Surrogate-model predictions

With ML-r2SCAN+rVV10, we obtain for cubic BaNbO3(100) on a L21 Co2FeAl(100) substrate a work of separation of 3.98 J m⁻².

Calculations on tetragonal Sr2Nb5O9(001) on an orthorhombic Rb2P3(111) substrate with ML-r2SCAN+rVV10 (remark: this method failed a lab check: work of separation) yield a work of separation of 0.63 J m⁻².

Calculations on D03 LaMg3(100) on a bcc V(100) substrate with ML-r2SCAN+rVV10 yield a work of separation of 2.27 J m⁻².

With ML-r2SCAN+rVV10, we obtain for orthorhombic Pd7Se4(010) on a D022 NbGa3(001) substrate a work of separation of 2.5 J m⁻².

Calculations on hexagonal Nb2AlC(0001) on a rhombohedral KHoS2(0001) substrate with ML-r2SCAN+rVV10 (remark: this method failed a lab check: work of separation) yield a work of separation of 0.42 J m⁻².

Calculations on Pbcn W2C(010) on R-3m Y2C(0001) with ML-r2SCAN+rVV10 yield a work of separation of 3.36 J m⁻².

Calculations on I4/mcm Fe2B(001) on P63/mmc Sr(0001) with ML-r2SCAN+rVV10 yield a work of separation of 2.35 J m⁻².

Calculations on Ti-terminated Ti3SiC2(0001) with a Cu3Au(111) overlayer with ML-r2SCAN+rVV10 (remark: this method has passed no lab check, and failed one on pairs that react) yield a work of separation of 4.05 J m⁻².

With ML-r2SCAN+rVV10, we obtain for rock-salt LaBi(100) on a cubic ZrRh3(111) substrate a work of separation of 2.47 J m⁻².

With ML-r2SCAN+rVV10, we obtain for c-BN(110) on a monoclinic ScNbO4(110) substrate a work of separation of 1.92 J m⁻².

Calculations on C15 NdMg2(110) on a bcc Li(100) substrate with ML-r2SCAN+rVV10 yield a work of separation of 1.29 J m⁻².

With ML-r2SCAN+rVV10, we obtain for rhombohedral RbPrSe2(0001) on a hexagonal InN(10-10) substrate a work of separation of 0.54 J m⁻².